Compound & Symmetry & System & Method & Remark & Result \\
\hline
B$_2$Zr$_5$ & P3m1 & (01$\bar{1}$2) facet & ML-r²SCAN+rVV10 & - & work function 3.54 eV \\
As$_2$CaCu$_2$ & I4/mmm & (103) facet & ML-r²SCAN & - & adsorption energy of O by r2SCAN -0.06 eV \\
Mg$_{23}$Sr$_3$Y$_3$ & Fm$\bar{3}$m & - & ML-PBEsol + spin-orbit coupling & - & resistivity at 300 K 56 μΩ cm \\
film of MgCu$_2$ on Ge (111) & - & - & ML-r²SCAN & - & interface energy 0.52 J/m² \\
junction between β-AlIn$_x$Ga$_{1-x}$O$_3$ (x = 0.5) and β-(Al$_x$Ga$_{1-x}$)$_2$O$_3$ (x = 0.25) grown on β-Ga$_2$O$_3$(001) & - & - & an ML model of a dielectric-dependent hybrid + spin-orbit coupling & this method failed a lab check & electron barrier from the first layer into the second 0.24 eV \\
non-crystalline B-Hf-O (cation ratio B:Hf = 73:27) & - & - & ML-r²SCAN+rVV10 & a learned potential made the glass & density 4.24 g/cm³ \\
MgCo2(PO4)2 & P-1 & - & ML-r²SCAN+U and HSE06 & - & static dielectric constant 6.39 \\
Ir$_2$O$_7$WZn & R3 & - & ML-r²SCAN & - & hole mass 2.02 m_e \\
BaO$_6$SrTeZn & F$\bar{4}$3m & - & ML-r²SCAN & - & shear modulus 65 GPa \\
Cu$_2$Ge$_2$Y & I4/mmm & paired Y-on-Cu and Cu-on-Y antisites, charge: 0 & ML-r²SCAN & - & energy to exchange two nearby atoms 3.93 eV \\
NiTe (2L) & - & - & ML-r²SCAN+rVV10 & this method failed a lab check & work of separation 0.607 J/m² \\
non-crystalline arsenic-antimony-selenium (39 at.% As, 24 at.% Sb and 37 at.% Se) & - & - & ML-r²SCAN+rVV10 & a learned potential made the glass & density 5.03 g/cm³ \\
Mo$_2$O$_{11}$Ta$_2$ & R$\bar{3}$m & $\mathrm{V_{O}}$ & ML-HSE & further charges may be stable & transition level above valence band (+1/0) 3.64 eV \\
NaO$_2$Sc & I4$_1$/amd & - & ML-r²SCAN+rVV10 & - & formation energy -3.15 eV per atom \\
amorphous B1O0.91N0.39 on Si3Ge & - & - & ML-r²SCAN with hybrid band edges & a learned potential made the glass; this method failed a lab check & electron barrier 3.69 eV \\
W (110)/calcium hexaboride-structured LaB$_6$ (111) interface & - & - & ML-r²SCAN+rVV10 & this method failed a lab check & work of separation 3.27 J/m² \\